Surrogate-model predictions

{"formula": "polar orthorhombic HfO2", "case": "I on the O sublattice as a nearest neighbour of Sr on the Hf sublattice", "xc": "estimated HSE06", "binding energy (positive if they attract) (I_O(+1) + Sr_Hf(-2) → I_O–Sr_Hf(-1)) [eV]": 0.93}
{"formula": "bulk hexagonal BN", "case": "Si substituting for B paired with a C_i interstitial", "xc": "estimated HSE06", "stabilization energy of the pair in Si_B(0) + C_i(-1) → Si_B–C_i(-1) [eV]": 3.15}
{"formula": "diamond cubic Si", "case": "vanadium on a lattice site paired with phosphorus on a lattice site", "xc": "ML-predicted hybrid DFT (HSE06)", "binding energy for neutral defects (> 0 is attractive) [eV]": 1.1}
{"formula": "β-Si3N4", "case": "Be_Si-Sn_Si pair", "xc": "surrogate HSE06", "pair binding energy at total charge -2 [eV]": 0.13}
{"formula": "4H-SiC", "case": "Pd on Si's site next to a vacancy of C", "xc": "ML-estimated HSE06", "energy gain upon Pd_Si(-1) + v_C(+2) → Pd_Si–v_C(+1) [eV]": 2.71}
{"formula": "m-ZrO2", "case": "S-on-O substitution directly beside the F interstitial", "xc": "ML-estimated HSE06", "pair binding energy for a Fermi level at the host's own trapped hole's level [eV]": 1.25}
{"formula": "2H-MoS2", "case": "first-neighbour pair formed by one Zr atom in place of a host Mo atom and one Nb atom in place of a host Mo atom", "xc": "surrogate HSE06", "binding energy in the neutral charge state [eV]": -0.19}
{"formula": "wurtzite AlN", "case": "nearest-neighbor pair of a C_i interstitial and Li in place of one Al atom", "xc": "ML-predicted HSE06", "binding energy (positive if they attract) (Li_Al(-2) + C_i(0) → Li_Al–C_i(-2)) [eV]": 1.06}
{"formula": "α-Al2O3", "sg": "R-3c", "case": "substitutional P on the O site with Sn occupying one Al site as its nearest neighbour", "xc": "ML-predicted HSE06", "fixed-charge binding energy (q = +2) [eV]": 0.18}
{"formula": "α-quartz SiO2", "case": "Zn on Si's site next to Zr on Si's site", "xc": "ML-predicted HSE06", "binding energy (attraction positive) for Zn_Si(-1) + Zr_Si(0) → Zn_Si–Zr_Si(-1) [eV]": 0.4}
{"formula": "wurtzite ZnO", "case": "Ag-on-Zn substitution and a single Mn atom replacing Zn side by side", "xc": "ML-HSE06", "binding energy (positive if they attract) (Ag_Zn(-1) + Mn_Zn(0) → Ag_Zn–Mn_Zn(-1)) [eV]": 0.14}
{"formula": "wurtzite GaN", "case": "nearest-neighbour pair of Cl occupying one N site and K occupying one Ga site", "xc": "ML-estimated HSE06", "binding energy (positive if they attract) (between neutral defects) [eV]": 6.12}
{"formula": "germanium", "case": "complex of tin at a germanium site and a potassium atom at an interstitial site", "xc": "ML-predicted HSE06", "binding energy (Fermi level at mid-gap) [eV]": 0.06}
{"formula": "hafnon, HfSiO4", "case": "one Mg atom in place of a host Hf atom next to the H_i defect", "xc": "surrogate HSE06", "complex binding energy, Mg_Hf(0) + H_i(+1) → Mg_Hf–H_i(+1) [eV]": 0.7}